Estimated by a model fitted to DFT

Formula	Symmetry	Case	Functional	Migration barrier [eV]
ZrSiO4	I41/amd	C migration by the interstitial mechanism, zircon-type, charge -2	ML-predicted r2SCAN	1.33
4H-SiC	P6_3mc	migration of the Mn interstitial, charge state 0	surrogate r2SCAN	2.2
zinc-blende AlAs	F-43m	N–vacancy pair moving on the As sublattice, charge state 0	estimated HSE06	2.9
rhombohedral LaAlO3	R-3c	migration of the Si interstitial, charge state 0	ML-predicted r2SCAN	1.43